Machine-learning estimates, not calculations

At the ML-HSE06 level, the Ca-on-Be substitution and a vacant Be site on neighbouring sites in wurtzite BeO shows a binding energy (positive if they attract) (Ca_Be(+1) + v_Be(+1) → Ca_Be–v_Be(+2)) of 1.44 eV.